Machine-learning estimates, not calculations

| crystal | space group | system | functional | result |
|---|---|---|---|---|
| α-Al2O3 | - | Sn_Al-C_i complex | ML-estimated HSE06 | energy lowering upon pairing, Sn_Al(+1) + C_i(-2) → Sn_Al–C_i(-1) 2.05 eV |
| beta-Si3N4 | P63/m | Si substituting for N and In substituting for Si side by side | estimated HSE06 | binding energy (positive if they attract) (between neutral defects) 3.98 eV |
| diamond cubic Si | - | 1NN complex of an extra F atom between lattice sites with Li on the Si sublattice | surrogate HSE06 | binding energy with pair and constituents neutral 2.71 eV |
| cubic GaP | - | Be_Ga substitutional defect and C occupying one P site on neighbouring sites | surrogate HSE06 | defect-pair binding energy for Be_Ga(-1) + C_P(-1) + 2 h⁺ → Be_Ga–C_P(0) -0.41 eV |
| BN | F-43m | complex of a scandium atom occupying a boron site and zinc substituting for boron | ML-HSE06 | binding energy of the complex formed via Sc_B(0) + Zn_B(+1) → Sc_B–Zn_B(+1) 0.49 eV |
| InGaZnO4 | P2/m | nearest-neighbour pair of Ca substituting for In and H at an interstitial site, an ordered alloy | ML-estimated HSE06 | complex binding energy with E_F at the valence band's top 0.25 eV |
| bixbyite In2O3 | - | complex of Cd at an In site and an extra, interstitial F atom | estimated HSE06 | binding energy (attraction positive) for Cd_In(0) + F_i(0) → Cd_In–F_i(0) 0.45 eV |
| monoclinic HfO2 | - | P on the O sublattice adjacent to Lu substituting for Hf | surrogate HSE06 | binding energy for Lu_Hf(-1) + P_O(+3) → Lu_Hf–P_O(+2) 1.04 eV |
| wurtzite AlN | - | one C atom in place of a host N atom with the Ni_Al substitutional defect as its nearest neighbour | estimated HSE06 | binding energy, neutral complex from neutral partners 1.25 eV |
| wurtzite GaN | - | nearest-neighbor pair of interstitial Cr and the Ga vacancy | estimated HSE06 | association energy for v_Ga(0) + Cr_i(+2) → v_Ga–Cr_i(+2) 3.78 eV |
| 3C-SiC | - | Be on Si's site next to Re on Si's site | ML-predicted HSE06 | association energy for Be_Si(-1) + Re_Si(+1) → Be_Si–Re_Si(0) 1.71 eV |
| monoclinic ZrO2 | - | O_Zr substitution paired with a Fe interstitial | estimated HSE06 | binding energy (positive if they attract) (O_Zr(0) + Fe_i(+2) → O_Zr–Fe_i(+2)) 1.49 eV |
| alpha-quartz SiO2 | - | F interstitial in the first coordination shell of one K atom in an interstitial position | surrogate HSE06 | fixed-charge binding energy for F_i(-1) + K_i(-1) → F_i–K_i(-2) -0.13 eV |
| cubic GaAs | - | first-neighbour pair formed by substitutional Te on the As site and Si substituting for Ga | ML-predicted HSE06 | fixed-charge binding energy (q = 0) -0.25 eV |
| HfZrO4 | Pc | Al_Hf-Na_i pair, an ordered alloy | surrogate HSE06 | energy gain upon Al_Hf(0) + Na_i(+1) → Al_Hf–Na_i(+1) 0.6 eV |
| sinoite (Si2N2O) | - | Sr in place of one Si atom next to a Ti atom occupying a Si site | estimated HSE06 | reaction energy gain for Sr_Si(0) + Ti_Si(0) → Sr_Si–Ti_Si(0) 0.87 eV |